Formula; Functional; Remark; Valence offset (film less substrate) [eV]
Cs2PbCl6(110) (Fm-3m)/InGaAs2(100) (P-4m2) [zincblende (110)]; ML-r2SCAN+rVV10 with HSE06 band edges; -; -2.38
Ge(110) (Fd-3m)/SiB3(010) (Imma); ML-r2SCAN+rVV10 with HSE06 band edges; -; 1.26
Pnma NaMgF3(010) on Fm-3m CsH(100); ML-r2SCAN+rVV10 with HSE06 band edges; -; -4.36
R-3m KHoS2(10-14) on P63/mmc MoSe2(0001); ML-r2SCAN+rVV10 with HSE06 band edges; 4f levels left out; -0.17
BaBiO3(10-1) (C2/m)/NaBr(110) (Fm-3m); ML-r2SCAN+rVV10 with HSE06 band edges; -; 2.02
Pm-3m SrZrO3(100) on Cmcm KCuO2(010); ML-r2SCAN+rVV10 with HSE06 band edges; -; 0.90
F-43m SiGe(110) on P212121 BaGeO3(001); ML-r2SCAN+rVV10 with HSE06 band edges; -; 4.47
Pm-3m RbCaF3(100) on Cmcm InPO4(010); ML-r2SCAN+rVV10 with HSE06 band edges; -; -0.58
BP(110) (F-43m)/As2S3(010) (P21/c); ML-r2SCAN+rVV10 with HSE06 band edges; -; 0.59
Pnnm InS(010) on C2 BaTi2O5(10-1); ML-r2SCAN+rVV10 with HSE06 band edges; -; 1.67
P63/m AcBr3(10-10) on Pm-3m BaSnO3(100); ML-r2SCAN+rVV10 with HSE06 band edges; -; 0.27
La2O3(0001) (P-3m1)/CaTiO3(100) (Pnma); ML-r2SCAN+rVV10 with HSE06 band edges; -; 0.63